# Neural-network predictions (not simulated directly)

rhombohedral NaSr4Sc3N6 in R-3m by ML-DD-r²SCANH → DD-r2SCANH minimum direct gap minus fundamental gap 0.11 eV